Approximate values: calculated results with some random noise added.

The binding energy E$_{b}$ (Fermi energy at the conduction band edge, positive = bound) for a complex of Ga on the Si site and B on the Ge site in zinc blende Si$_{0.5}$Ge$_{0.5}$ (F$\bar{4}$3m, no. 216, ordered arrangement of the alloy atoms), according to approximate HSE06, is about -0.67 eV.
Using approximate PBE0, we find that the binding energy E$_{b}$ ((C$_\text{N}$-Va$_\text{N}$)$^{+2}$ from C$_\text{N}^{+1}$ + Va$_\text{N}^{+1}$, positive = bound) for a complex of a vacant N site and C on the N site in beta-Si$_{3}$N$_{4}$ (P6$_{3}$/m, no. 176) is about 0.38 eV.
Here the metastable E$_{CBM}$ - E(0/−1) for a complex of a vacant O site and Al on the Si site in sinoite (Si$_{2}$N$_{2}$O) is given by approximate HSE06 as 4.25 eV.
The approximate HSE06 data give the binding energy E$_{b}$ (Fermi energy at the valence band edge, positive = bound) for a complex of interstitial N and Ge on the Al site in wurtzite AlN (P6$_{3}$mc, no. 186) as -1.45 eV.
Method: approximate r2SCAN; property: three-dimensional diffusion barrier (upper limit); structure: interstitial Ga (Ga$_\text{i}$) diffusion in zircon-type ZrSiO$_{4}$ (q=+3); value: about 1.79 eV.
Approximate HSE06 metastable E$_{CBM}$ - E(+2/+1) for a complex of S on the O site and F on the O site in baddeleyite-type HfO$_{2}$ (remark: a level of F_O–S_O may be missing): 4.3 eV.
We consider a complex of a Si-on-N antisite and Hf on the Si site in beta-Si$_{3}$N$_{4}$ (remark: Hf_Si–Si_N(+3) may not be converged), for which the approximate HSE06 binding energy E$_{b}$ ((Hf$_\text{Si}$-Si$_\text{N}$)$^{+3}$ from Hf$_\text{Si}^{0}$ + Si$_\text{N}^{+2}$ + h⁺, positive = bound) is 3.10 eV.
Density functional theory with approximate r2SCAN puts the ΔG$_{seg}$ (bulk → GB) for Ni in Ti at 550 K at -0.51 eV.
Our approximate HSE06 estimate of the binding energy E$_{b}$ (neutral pair from neutral constituents, positive = bound) for As on Si's site next to As on Si's site in zinc-blende SiGe (F-43m, an ordered alloy) (remark: As_Si–As_Si can rearrange into a lower defect) is -0.54 eV.
This section concerns interstitial Pt (Pt$_\text{i}$) diffusion in ordered crystalline ZnGaInO$_{4}$ (q=+2), whose upper bound on the migration barrier in the (0 0 1) plane in approximate r2SCAN is about 2.24 eV.
For a complex of the C interstitial and Pt at a substitutional site in Si-I (remark: Pt_Si–C_i(0) can rearrange into a lower defect; the host may rearrange around Pt_Si–C_i(0); Pt_Si–C_i can rearrange into a lower defect), the approximate r2SCAN E(+1/0) - E$_{VBM}$ is about 0.37 eV.
Applied to 1L-MoTe$_{2}$/1L-CdPSe$_{3}$ (remark: this method failed a lab check: barrier for holes), approximate r2SCAN+rVV10 with HSE06 band edges gives the band offset VBM(CdPSe$_{3}$) − VBM(MoTe$_{2}$) as about -1.14 eV.
Turning to a complex of interstitial O and the H interstitial in hexagonal La$_{2}$O$_{3}$ (remark: the host may rearrange around H_i–O_i(-3); H_i–O_i(-3) may not be converged), the approximate HSE06 E$_{CBM}$ - E(−1/−3) amounts to about 1.45 eV.
Evaluating the E$_{CBM}$ - E(+2/+1) for a complex of a vacant N site and Y on the Al site in wurtzite AlN with approximate HSE06 gives 4.0 eV.
